Estimated by a model fitted to DFT

half-Heusler ZrCoBi(110)/orthorhombic SnS(100) junction; estimated r²SCAN+rVV10; work of separation 1.1 J/m²
delafossite PtCoO₂(0001)/orthorhombic NiGe(001) junction; estimated r²SCAN+rVV10; work of separation 4.5 J/m²
hexagonal NbN(10-11)/cubic YMg(110) junction; estimated r²SCAN+rVV10; work of separation 2.8 J/m²
P63/mcm Sc5Si3(0001) on Fm-3m Pd(111); estimated r²SCAN+rVV10; work of separation 4.2 J/m²
zinc-blende ZnTe(111)A/hexagonal CdSe(0001)A junction; estimated r²SCAN+rVV10; work of separation 0.8 J/m²
I41md NbAs(001) on Fm-3m MgO(100); estimated r²SCAN+rVV10 (remark: this method failed a lab check: work of separation); work of separation 1.1 J/m²
Fm-3m Co2MnSi(110) on Fm-3m Co2FeAl(100); estimated r²SCAN+rVV10; work of separation 4.7 J/m²
orthorhombic Cu₂GeTe₃(010)/trigonal CuScS₂(11-20) junction; estimated r²SCAN+rVV10 (remark: this method failed a lab check: work of separation); work of separation 0.5 J/m²
cubic ScPt(111)/L12 VIr₃(111) junction; estimated r²SCAN+rVV10; work of separation 3.8 J/m²
Fddd Sc2Se3(001) on F-43m ZnSe(110); estimated r²SCAN+rVV10; work of separation 1 J/m²
orthorhombic Pd₇Se₄(100)/tetragonal Nb₅Si₃(100) junction; estimated r²SCAN+rVV10; work of separation 4.1 J/m²
hexagonal Tc(0001)/hexagonal Pr(0001) junction; estimated r²SCAN+rVV10; work of separation 3.3 J/m²
cubic YbHg(100)/orthorhombic GeAsSe(001) junction; estimated r²SCAN+rVV10 (remark: this method failed a lab check: work of separation); work of separation 2.2 J/m²
cubic SrTl(111)/cubic TiN(100) junction; estimated r²SCAN+rVV10; work of separation 1 J/m²
orthorhombic ZrGe₂(010)/orthorhombic BiTi₈O₇(010) junction; estimated r²SCAN+rVV10; work of separation 2 J/m²
orthorhombic BaZnOS(110)/trigonal BaZnO₂(10-10) junction; estimated r²SCAN+rVV10; work of separation 2 J/m²
P-3m1 Ni2In3(0001) on Fm-3m Rb2PtCl6(111); estimated r²SCAN+rVV10 (remark: this method failed a lab check: work of separation); work of separation 0.6 J/m²
marcasite-type CuSe₂(010)/tetragonal Sr₃SiO₅(110) junction; estimated r²SCAN+rVV10 (remark: this method failed a lab check: work of separation); work of separation 0.7 J/m²
Cmce Ga(100) on Fm-3m ZrN(100); estimated r²SCAN+rVV10; work of separation 1.6 J/m²
cubic TmMg(100)/cubic HfW₂(110) junction; estimated r²SCAN+rVV10; work of separation 3.7 J/m²
C15 HfMo₂(100)/tetragonal WO₃(001) junction; estimated r²SCAN+rVV10 (remark: this method failed a lab check: work of separation); work of separation 3.4 J/m²
tetragonal CuMnAs(100)/hexagonal ZnS(0001)A junction; estimated r²SCAN+rVV10 (remark: this method failed a lab check: work of separation); work of separation 1.3 J/m²
orthorhombic Ni₃B(010)/B2 TiTc(111) junction; estimated r²SCAN+rVV10; work of separation 5.1 J/m²
chalcopyrite CaGeN₂(110)/orthorhombic BaPdS₂(010) junction; estimated r²SCAN+rVV10; work of separation 0.6 J/m²
tetragonal YB₄(100)/tetragonal Co₂B(110) junction; estimated r²SCAN+rVV10; work of separation 3.8 J/m²
WC-type ZrTe(11-20)/triclinic CaGe₂O₅(100) junction; estimated r²SCAN+rVV10 (remark: this method failed a lab check: work of separation); work of separation 1.2 J/m²
Pm-3m TiRe(100) on P63/mmc Ti(10-11); estimated r²SCAN+rVV10; work of separation 6.4 J/m²
rhombohedral CsICl₂(01-12)/monoclinic V₂O₅(001) junction; estimated r²SCAN+rVV10; work of separation 0.3 J/m²
Fm-3m Ni(110) on R-3m BaTiF6(10-10); estimated r²SCAN+rVV10 (remark: this method failed a lab check: work of separation); work of separation 0.6 J/m²
hexagonal Zn(10-10)/hexagonal Cr₂AlC(0001) junction; estimated r²SCAN+rVV10; work of separation 3.7 J/m²
orthorhombic LaRh(010)/orthorhombic Ir₂Si(100) junction; estimated r²SCAN+rVV10; work of separation 3.2 J/m²
tetragonal Nb₃Si(110)/tetragonal Ta₅Ge₃(110) junction; estimated r²SCAN+rVV10; work of separation 5 J/m²